Output of a DFT surrogate for possibly hypothetical materials:

ML-HSE06 run on RbAu(IO3)4 (P1) finished: estimated least direct gap = 3.71 eV
ML-r2SCAN+rVV10 and r2SCAN run on Y2ScCrS6 (P2_1/c, No. 14) finished: mean longitudinal polar phonon = 37.8 meV